Rough figures, taken from calculations and perturbed at random

{"formula": "h-BN", "case": "N-site vacancy neighboring substitutional C on the N site", "xc": "approximate HSE06", "remark": "C_N–v_N(0) has rearranged away from the named sites", "binding energy (positive if they attract) (between neutral defects) [eV]": 3.14}
{"formula": "zircon (ZrSiO4)", "case": "O-site vacancy neighboring substitutional N on the O site", "xc": "approximate HSE06", "remark": "N_O–v_O(+1) has rearranged away from the named sites", "binding energy (positive if they attract) (N_O(-1) + v_O(+2) → N_O–v_O(+1)) [eV]": 1.22}
{"formula": "alpha-Al2O3", "sg": "R-3c", "case": "substitutional C on the O site neighboring substitutional C on the Al site", "xc": "approximate HSE06", "remark": "a level of C_Al–C_O may be missing", "binding energy (positive if they attract) (C_Al(+1) + C_O(-1) → C_Al–C_O(0)) [eV]": 4.61}
{"formula": "ordered Hf0.5Zr0.5O2", "sg": "Pc", "case": "substitutional Ti on the Hf site neighboring substitutional Al on the Zr site, chemically ordered alloy", "xc": "approximate HSE06", "binding energy (positive if they attract) (Al_Zr(-1) + Ti_Hf(-2) → Al_Zr–Ti_Hf(-3)) [eV]": 0.01}
{"formula": "m-ZrO2", "case": "substitutional Y on the Zr site neighboring substitutional N on the O site", "xc": "approximate HSE06", "binding energy (positive if they attract) (between neutral defects) [eV]": 1.56}
{"formula": "InP", "case": "P-on-In antisite neighboring substitutional Be on the In site", "xc": "approximate HSE06", "binding energy (positive if they attract) (Be_In(-1) + P_In(+1) → Be_In–P_In(0)) [eV]": 0.31}
{"formula": "zinc-blende SiC", "case": "H in an interstitial position neighboring substitutional Al on the Si site", "xc": "approximate HSE06", "binding energy (positive if they attract) (Al_Si(-1) + H_i(+1) → Al_Si–H_i(0)) [eV]": 0.83}
{"formula": "Si", "case": "C-vacancy complex", "xc": "approximate HSE06", "binding energy (positive if they attract) (C_Si(0) + v_Si(+1) → C_Si–v_Si(+1)) [eV]": 0.27}
{"formula": "HfO2", "sg": "Pca21", "case": "Al on Hf's site next to F on O's site", "xc": "approximate HSE06", "binding energy (positive if they attract) (Al_Hf(-1) + F_O(+1) → Al_Hf–F_O(0)) [eV]": 0.91}
{"formula": "GaN", "case": "Li in an interstitial position neighboring substitutional Mg on the Ga site", "xc": "approximate HSE06", "binding energy (positive if they attract) (Mg_Ga(-1) + Li_i(+1) → Mg_Ga–Li_i(0)) [eV]": 0.29}
{"formula": "c-In2O3", "case": "substitutional Zr on the In site neighboring substitutional C on the O site", "xc": "approximate HSE06", "binding energy (positive if they attract) (between neutral defects) [eV]": -0.49}
{"formula": "wurtzite ZnO", "sg": "P63mc", "case": "Cl on O's site next to Sn on Zn's site", "xc": "approximate HSE06", "binding energy (positive if they attract) (between neutral defects) [eV]": -0.61}
{"formula": "zircon-type HfSiO4", "case": "H in an interstitial position neighboring a Si-on-Hf antisite", "xc": "approximate HSE06", "binding energy (positive if they attract) (Fermi level at mid-gap) [eV]": 0.91}
{"formula": "zinc-blende Si0.5Ge0.5", "case": "Si-site vacancy neighboring substitutional P on the Si site, chemically ordered alloy", "xc": "approximate HSE06", "remark": "P_Si–v_Si can rearrange into a lower defect; P_Si(+1) can rearrange into a lower defect", "binding energy (positive if they attract) (between neutral defects) [eV]": 1.4}
{"formula": "hexagonal La2O3", "sg": "P-3m1", "case": "Al on La's site next to interstitial O", "xc": "approximate HSE06", "binding energy (positive if they attract) (Fermi level at mid-gap) [eV]": 0.71}
{"formula": "2H-WS2", "case": "S-site vacancy neighboring substitutional O on the S site", "xc": "approximate HSE06", "binding energy (positive if they attract) (between neutral defects) [eV]": 0.25}